Learned estimates of DFT results for materials that may not exist (not simulated directly):

At the ML-DFT-HSE06 level, a (110)-oriented surface of MgCsSbTe3 [Cmc21] (from the bulk band edges) shows a VBM depth below vacuum of 4.4 eV.
At the ML-DFT-HSE06 level, a (051)-oriented surface of VZnAgO4 [Pmm2] (from the bulk band edges) shows a VBM depth below vacuum of 7.4 eV.
At the ML-DFT-HSE06 level, a (100)-oriented surface of Sr2Se2S6 [P21/c] (from the bulk band edges) shows a VBM depth below vacuum of 5.7 eV.
At the ML-DFT-r2SCAN level, the (10-11) surface of K2Pb(ORb)6 [R-3] (from the bulk band edges) shows a VBM depth below vacuum of 2.6 eV.